Estimates, from a fitted model

# ML-estimated elastic stiffness c_44 [GPa]; ML-estimated formation enthalpy [eV/at.]; ML-estimated bulk modulus [gigapascals]
Ta<sub>0.1</sub>W<sub>0.9</sub> = 144 -0.06 299
Te<sub>2</sub>C<sub>3</sub>Cl<sub>17</sub> = 4.58 -0.36 8.1
BiP = 24.1 -0.02 43.8
MgNi (space group Pm-3m) = 68 -0.15 87
KCl<sub>0.19</sub>Br<sub>0.81</sub> = 5.5 -2.08 15.9
TlInTe0.2Se1.8 = 12.6 -0.55 25.4
MgAs2 (space group P41212) = 24.5 -0.42 42.0
Mn<sub>0.99</sub>Fe<sub>0.01</sub> = 104 -0.07 130